# Surrogate-model predictions for materials that may not exist (not calculations)

ML-r2SCAN meta-GGA predicts that the (130) surface of SrErTlS3 (Cmcm) (from the bulk band edges) (remark: 4f levels left out) has an E_vac − E_VBM of 4.5 eV.
ML-r2SCAN meta-GGA gives the H-terminated diamond(110)–Nb3Au interface an interfacial energy γ of 1.1 J/m2.
ML-r2SCAN+rVV10 with HSE06 band edges predicts that the chalcopyrite ZnSnSb2(101)/perovskite CaSnO3(001) heterojunction has an E_v(film) - E_v(substrate) of 3.6 eV.
ML-r2SCAN with HSE06 band edges predicts that the Si(111)–BaSi6 interface (remark: this method failed a lab check) has an n-type SBH of 0.7 eV.
ML-r2SCAN+rVV10 gives a-Y0.62Hf0.38O1.69 (remark: a learned potential made the glass) a dens. of 6.8 g/cc.
ML-HSE06 with spin–orbit coupling gives the AlxGa1−xN (x = 0.8125)/InxAl1−xN (x = 0.3125) interface on GaN(10−10) (remark: this method failed a lab check) an E_c(second layer) - E_c(first layer) of -1.1 eV.
ML-r2SCAN+rVV10 predicts that the (11-20) surface of In6Ag2Ir2Os (R3m, #160) has a surface energy per unit area of 1.2 J/m2.
ML-r2SCAN+rVV10 with HSE06 band edges predicts that the RuAl(110)/ilmenite-type MgTiO3(0001) interface has an n-type SBH of 1.5 eV.
ML-r2SCAN+rVV10 with HSE06 band edges gives a copper-on-lithium antisite (Cu_{Li}) in Li4Cu2Te3 (P-3m1, #164) (at the allowed chemical potentials that minimize its formation energy) (remark: further charges may be stable) a formation energy ΔE_f with the Fermi level at the center of the bandgap of 0.2 eV.
ML-r2SCAN meta-GGA predicts that Ir3Mg (Pm-3m) has a Drude plasma energy ħΩ_p of 6.6 eV.
ML-r2SCAN meta-GGA predicts that Ba2Dy3Pt2 (C2/m) has a bulk modulus B of 33 GPa.
ML-r2SCAN with HSE06 band edges predicts that the InGaP2(110)–Nb3Rh interface (remark: this method failed a lab check) has an n-type SBH of 0.8 eV.
ML-r2SCAN meta-GGA predicts that the (010) surface of Sr2Mg3Mn3Sn4 (Amm2, #38) has a surface energy per unit area of 0.8 J/m2.
ML-r2SCAN+rVV10 with HSE06 band edges gives the Pb(001)/berlinite-type GaPO4(01−12) interface an n-type SBH of 2.3 eV.
ML-r2SCAN meta-GGA gives a-Si0.77Sc0.23O1.885 (remark: a learned potential made the glass) a ΔE_f of -3.1 eV/atom.
ML-r2SCAN on a learned potential's paths predicts that strontium hopping between interstitial positions in Sr4Ag3Au (Pmmm, #47) (path: the easiest) has a migration energy of 0.2 eV.
ML-DFT (PBEsol) gives Gd2CrSbO7 (Cmmm) a bulk modulus B of 187 GPa.
ML-r2SCAN+rVV10 gives B10H10O3 (P-1, #2) a conduction-band effective mass of 5 m0.
ML-r2SCAN+rVV10 predicts that MgCoBi (Cmcm, #63) has a bulk modulus B of 51 GPa.
ML-r2SCAN+rVV10 with HSE06 band edges gives the cubic BAs(110)/trigonal SrZn2P2(0001) heterojunction an E_v(film) - E_v(substrate) of 0.0 eV.
ML-r2SCAN meta-GGA gives the (0001) surface of Cu2ZnSi (R-3m, #166) a surface energy per unit area of 0.8 J/m2.
ML-r2SCAN meta-GGA gives ScSi on In2AsP(110) an interfacial energy γ of -0.2 J/m2.
ML-HSE06 hybrid DFT predicts that the (100) surface of PtAlNbO6 (P42nm, #102) (from the bulk band edges) has an E_vac − E_VBM of 8.6 eV.
ML-r2SCAN meta-GGA gives Cs2Cu3GeF12 (P41, #76) (remark: without LO-TO splitting) a highest Γ-point phonon frequency of 640 cm-1.